These calculated values have been blurred a little, so none is exact.

The short answer is that the approximate r2SCAN meta-GGA binding energy of the solute-vacancy pair (positive when bound) for V_Pt-mediated Ru_Pt diffusion in platinum (Pt) (Fm3̄m, fcc) (remark: The final single points moved r2SCAN's barrier by -0.27 eV, so it depends on the k-points, or on which electronic state a run finds) is about 0.0 eV.
The approximate r2SCAN meta-GGA data give the binding energy of the solute-vacancy pair (positive when bound) for V_Rh-mediated Cu_Rh diffusion in elemental rhodium (Rh) (Fm3̄m, fcc) as about -0.03 eV.
For Mn migration by the vacancy mechanism in Ti (P63/mmc, hcp, on Ti's site, paired with a vacancy of Ti), the approximate r2SCAN meta-GGA binding energy of the solute-vacancy pair (positive when bound) is 0.14 eV.
Within the approximate r2SCAN meta-GGA approximation, the binding energy of the solute-vacancy pair (positive when bound) for V_Al-mediated In_Al diffusion in aluminium (Al) (Fm3̄m, fcc) takes the value about 0.24 eV.
Using approximate r2SCAN meta-GGA, we find that the binding energy of the solute-vacancy pair (positive when bound) for V_Cu-mediated Si_Cu diffusion in copper (Cu) (Fm3̄m, fcc) is 0.18 eV.
With approximate r2SCAN meta-GGA, the binding energy of the solute-vacancy pair (positive when bound) for V_Ti-mediated Cu_Ti diffusion in titanium (Ti) (P6₃/mmc, hcp) is about 0.07 eV.
With exchange and correlation described by approximate r2SCAN meta-GGA, the binding energy of the solute-vacancy pair (positive when bound) for V_Mo-mediated Sn_Mo diffusion in molybdenum (Mo) (Im3̄m, bcc) is about 0.72 eV.
The value we adopt for the approximate r2SCAN meta-GGA binding energy of the solute-vacancy pair (positive when bound) of V_Ag-mediated Nb_Ag diffusion in metallic silver (Ag) (Fm3̄m, fcc) is about 0.0 eV.
The table lists the approximate r2SCAN meta-GGA binding energy of the solute-vacancy pair (positive when bound) for V_Nb-mediated Zn_Nb diffusion in columbium (Nb) (Im3̄m, bcc) as 0.42 eV.
We consider V_Cu-mediated Ta_Cu diffusion in copper (Cu) (Fm3̄m, fcc), for which the approximate r2SCAN meta-GGA binding energy of the solute-vacancy pair (positive when bound) is 0.0 eV.
Our approximate r2SCAN meta-GGA estimate of the binding energy of the solute-vacancy pair (positive when bound) for V_Ti-mediated Ga_Ti diffusion in titanium (Ti) (P6₃/mmc, hcp) is 0.06 eV.
Approximate r2SCAN meta-GGA binding energy of the solute-vacancy pair (positive when bound) for V_Ti-mediated Ag_Ti diffusion in titanium (Ti) (P6₃/mmc, hcp): about 0.17 eV.
Approximate r2SCAN meta-GGA | V_Ag-mediated Ti_Ag diffusion in metallic silver (Ag) (Fm3̄m, fcc) | binding energy of the solute-vacancy pair (positive when bound) | -0.06 eV
When V_Ti-mediated Si_Ti diffusion in titanium (Ti) (P6₃/mmc, hcp) is treated with approximate r2SCAN meta-GGA, the binding energy of the solute-vacancy pair (positive when bound) is about 0.1 eV.
Next is V_Ti-mediated Mn_Ti diffusion in titanium (Ti) (P6₃/mmc, hcp), where approximate r2SCAN meta-GGA puts the binding energy of the solute-vacancy pair (positive when bound) at 0.1 eV.
Result for V_Mo-mediated Ta_Mo diffusion in molybdenum (Mo) (Im3̄m, bcc), approximate r2SCAN meta-GGA level, binding energy of the solute-vacancy pair (positive when bound): 0.02 eV.
